Br5HgRbTl2 [I4/mcm] | ML-r2SCAN+rVV10 | incompressibility: 19.5 GPa
Br2Ir3Se6 [F222] | ML-DFT (r2SCAN) | incompressibility: 59 GPa
CuFe3P4 [Pm] | ML-DFT (r2SCAN) | incompressibility: 163 GPa
CeF12H12HfO4 [P-1] | ML-r2SCAN+rVV10 | incompressibility: 24.4 GPa
Ag3Mg2NbO6 [P63/mcm] | ML-DFT (r2SCAN) | incompressibility: 127 GPa
O8RbScW2 [P2/c] | ML-r2SCAN+rVV10 | incompressibility: 85 GPa
CsTlMnBr4 [P4/nmm] | ML-r2SCAN+U+rVV10 | incompressibility: 18.5 GPa
Ba7CaSn2O12 [R32] | ML-DFT (r2SCAN) | incompressibility: 90 GPa